{"formula": "C₁₃H₁₈ClNO", "sg": "R3c, #161", "xc": "ML-r²SCAN + spin-orbit coupling", "spin-orbit-induced spin splitting in the conduction band [meV]": 0.0}
{"formula": "C13Cs11Br2SeO", "sg": "P-1", "xc": "ML-r²SCAN + spin-orbit coupling", "spin-orbit-induced spin splitting in the conduction band [meV]": 0.0}
{"formula": "Ba2OTe", "sg": "I-42d", "xc": "ML-r²SCAN + spin-orbit coupling", "spin-orbit-induced spin splitting in the conduction band [meV]": 0.0}
{"formula": "RbAgTiSe₃", "sg": "Cmcm, #63", "xc": "ML-r²SCAN + spin-orbit coupling", "spin-orbit-induced spin splitting in the conduction band [meV]": 0.0}
{"formula": "LaYScInO₆", "sg": "R3̄, #148", "xc": "ML-r²SCAN + spin-orbit coupling", "spin-orbit-induced spin splitting in the conduction band [meV]": 0.0}
{"formula": "Rb₂CaMo₂O₈", "sg": "R3̄m, #166", "xc": "ML-r²SCAN + spin-orbit coupling", "spin-orbit-induced spin splitting in the conduction band [meV]": 0.0}
{"formula": "H2Se4INO10", "sg": "P21/c", "xc": "ML-r²SCAN + spin-orbit coupling", "spin-orbit-induced spin splitting in the conduction band [meV]": 0.0}
{"formula": "Rb₂Y₂HfS₆", "sg": "C2/m, #12", "xc": "ML-r²SCAN + spin-orbit coupling", "spin-orbit-induced spin splitting in the conduction band [meV]": 0.0}
{"formula": "Ag4ScF7", "sg": "F-43m", "xc": "ML-r²SCAN + spin-orbit coupling", "spin-orbit-induced spin splitting in the conduction band [meV]": 0.0}
{"formula": "CsSr₃Br₇", "sg": "Pmn2₁, #31", "xc": "ML-r²SCAN + spin-orbit coupling", "spin-orbit-induced spin splitting in the conduction band [meV]": 0.0}
{"formula": "TlLaTe4", "sg": "P4/nbm", "xc": "ML-r²SCAN + spin-orbit coupling", "spin-orbit-induced spin splitting in the conduction band [meV]": 0.0}
{"formula": "Ba₆Te₃SeO₂", "sg": "C2/m, #12", "xc": "ML-r²SCAN + spin-orbit coupling", "spin-orbit-induced spin splitting in the conduction band [meV]": 0.0}
{"formula": "KTcO₄ (potassium pertechnetate)", "sg": "Pnma, #62", "xc": "ML-r²SCAN + spin-orbit coupling", "spin-orbit-induced spin splitting in the conduction band [meV]": 0.0}
{"formula": "Cs₃CdF₅", "sg": "I4/mcm, #140", "xc": "ML-r²SCAN + spin-orbit coupling", "spin-orbit-induced spin splitting in the conduction band [meV]": 0.0}
{"formula": "BeS", "sg": "R3m", "xc": "ML-r²SCAN + spin-orbit coupling", "spin-orbit-induced spin splitting in the conduction band [meV]": 0.0}
{"formula": "Y₄AgBiO₈", "sg": "R3m, #160", "xc": "ML-r²SCAN + spin-orbit coupling", "spin-orbit-induced spin splitting in the conduction band [meV]": 67.2}